Estimates, from a fitted model

# ML-estimated lattice parameter a [Å]; ML-estimated highest phonon frequency [cm⁻¹]
Na3ScCl6 (space group P-31c) = 8.58 324
cubic Cu<sub>0.21</sub>Ag<sub>0.79</sub>I (space group F-43m, No. 216) = 6.58 136
TbRu2P2 (space group #139) = 3.935 441
CeHg5 (space group P6/mmm) = 5.664 133
rhombohedral Rb<sub>0.9</sub>K<sub>0.1</sub>Se (space group R3m, No. 160) = 12.92 233
LaAgCaAs2 (space group P-3m1) = 4.470 217
DyB0.9Ge0.1Ni3 (space group #221) = 4.630 545
hexagonal TbBr<sub>6</sub>Ge<sub>4</sub> (space group P-6m2, No. 187) = 9.48 264
tetragonal Sr<sub>4</sub>CaTl<sub>2</sub>Cu<sub>2</sub>O<sub>10</sub> (space group I4/mmm, No. 139) = 3.992 637
tetragonal Yb<sub>2</sub>CrSi<sub>2</sub>Rh<sub>5</sub> (space group P4/mbm, No. 127) = 7.56 373
Mg2ReSe6Zn (space group #87) = 9.89 321
tetragonal Hf<sub>11</sub>Ge<sub>18</sub> (space group I-42d, No. 122) = 6.33 243
cubic RbCuFeF<sub>6</sub> (space group Fd-3m, No. 227) = 10.35 612
tetragonal NaCu<sub>4</sub>Al<sub>8</sub> (space group I4/mmm, No. 139) = 8.59 376
AuTiS (space group P6mm) = 3.927 368
rhombohedral Ag<sub>3</sub>Sb<sub>0.09</sub>Cr<sub>0.91</sub>S<sub>3</sub> (space group R3c, No. 161) = 11.34 378